Compound  Theory  Interface energy [J/m^2]
PtBi2 on 4H-SiC(0001)  ML-r²SCAN  1.34
RhSi in contact with GaSb(110)  ML-r²SCAN  0.92
Pt2Ga3 in contact with Si(100), with Sc segregation  ML-r²SCAN  0.24
Ti2AlN in contact with CdSe(0001)  ML-r²SCAN  -1.24
MgEr on GaP(001)  ML-r²SCAN  -1.73
ErPt3 in contact with SiGe(110)  ML-r²SCAN  -0.16
Ti2N in contact with 3C-SiC(110)  ML-r²SCAN  1.97
PdCu3 on AlGaN2(10-10)  ML-r²SCAN  1.96
ZrZn2 in contact with Ga2AsSb(110)  ML-r²SCAN  0.34
NbZn3 in contact with In2AsP(001)  ML-r²SCAN  0.73
ZrNi3 on CdTe(110)  ML-r²SCAN  0.94
Na in contact with BAs(110)  ML-r²SCAN  -0.22